ML estimates for real and hypothetical materials (not first-principles results):

According to ML-r2SCAN+rVV10, BaSrCuIr (P-3m1, trigonal) has a B0 of 26 GPa. According to ML-r2SCAN+rVV10, amorphous Ni73Al12Bi12Ta3 oxide (remark: a learned potential made the glass) has a Young's modulus of 94 GPa. According to ML-r2SCAN with HSE06 band edges, a Nb2Se3/AlGaN2(000-1) Schottky contact (remark: this method failed a lab check) has an electron injection barrier of 2.6 eV. According to ML-r2SCAN with hybrid band edges, amorphous Ta0.7B0.3O2.2 on monolayer MoSe2 (remark: a learned potential made the glass; this method failed a lab check) has an electron injection barrier of 0.7 eV. According to ML-r2SCAN+D3, glassy Si33S67 (remark: a learned potential made the glass) has a formation energy of -0.6 eV atom⁻¹. At the ML-r²SCAN level, MoOsC (P6_3mc, hexagonal) shows a room-temperature resistivity of 21 μΩ·cm. According to ML-r²SCAN, the (110) surface of BaCrSe3 (I4/mmm) has a work function φ of 4.8 eV. At the ML-HSE06+SOC level, InAs0.0625P0.9375/AlAs0.5P0.5 on In0.125Al0.875As(001) (remark: this method failed a lab check) shows a valence band offset (InAs0.0625P0.9375 relative to AlAs0.5P0.5) of 0.3 eV.